# Approximate values from a learned model (not simulated directly)

[ML-r²SCAN+rVV10] BaNbO3(110) covered by ZrN(100) (remark: this method failed a lab check): W_sep = 1.51 J/m^2
[ML-r²SCAN+rVV10] BaSnO3(110) covered by CdF2(110) (remark: this method failed a lab check): W_sep = 1.69 J/m^2
[ML-r²SCAN+rVV10] I-42d CdSnP2(101) on I-42d AgAlSe2(110), fit 2 (remark: this method failed a lab check): W_sep = 0.71 J/m^2
[ML-r²SCAN+rVV10] MoP(0001) covered by Nb3Sn(110), fit 4 (remark: this method failed a lab check): W_sep = 5.47 J/m^2
[ML-r²SCAN+rVV10] Mo5Si3(100) covered by RuO2(100) (remark: this method failed a lab check): W_sep = 3.65 J/m^2
[ML-r²SCAN+rVV10] SrTiO3(110) covered by Cr3Si(110) (remark: this method failed a lab check): W_sep = 2.44 J/m^2
[ML-r²SCAN+rVV10] TiO2(110) (P4_2/mnm) covered by Ti2O3(01-12) (remark: this method failed a lab check): W_sep = 1.68 J/m^2
[ML-r²SCAN+rVV10] P63/mmc Mg(10-11) on Cmcm BaPd(010) (remark: this method failed a lab check): W_sep = 0.97 J/m^2
[ML-r²SCAN+rVV10] ZnGeN2(100) covered by Pd7Se2(100) (remark: this method failed a lab check): W_sep = 2.04 J/m^2
[ML-r²SCAN+rVV10] Fm-3m RbH(100) on F-43m CdS(110) (remark: this method failed a lab check): W_sep = 0.65 J/m^2
[ML-r²SCAN+rVV10] P42/m La2Pd2O5(100) on R-3m NaYS2(10-11) (remark: this method failed a lab check): W_sep = 1.14 J/m^2
[ML-r²SCAN+rVV10] CaHCl(001) covered by InPO4(112) (remark: this method failed a lab check): W_sep = 0.40 J/m^2